Estimates for ideal, clean interfaces

{"formula": "I-42m V3S(110) on R-3m KLaTe2(10-14)", "xc": "ML-estimated r2SCAN+rVV10", "remark": "this method failed a lab check: work of separation", "work of separation per unit area [J/m²]": 0.92}